* Cu2Mn3B3O9 in #2: ML-r2SCAN+U largest atom-resolved magnetic moment 4.3 Bohr magnetons